Machine-learning estimates, not calculations

4H-SiC, vacancy-assisted diffusion of substitutional titanium on carbon sites, doubly negative by ML-DFT (r2SCAN) -> migration barrier 4.36 eV
polar orthorhombic HfO2, interstitial indium (In_{i}) diffusion, triply positive by surrogate hybrid DFT (HSE06) -> migration barrier 2.17 eV
rutile TiO2, interstitial molybdenum (Mo_{i}) diffusion, net charge +6 by surrogate DFT (r2SCAN) -> migration barrier 1.27 eV
garnet Al5Y3O12, interstitial iron (Fe_{i}) diffusion, singly positive by estimated hybrid DFT (HSE06) -> migration barrier 0.51 eV
AlN (space group P63mc), Sr migration by the interstitial mechanism, wurtzite, charge +2 by estimated DFT (r2SCAN) -> migration barrier 1.07 eV
ZnO (space group P63mc), Mn migration by the interstitial mechanism, wurtzite, charge 0 by ML-estimated DFT (r2SCAN) -> migration barrier 0.56 eV
zinc blende ZnTe, interstitial hydrogen (H_{i}) diffusion, singly negative by surrogate hybrid DFT (HSE06) -> migration barrier 0.87 eV
rock salt MgO, vacancy-assisted diffusion of substitutional arsenic on oxygen sites, singly negative by ML-estimated hybrid DFT (HSE06) -> migration barrier 4.76 eV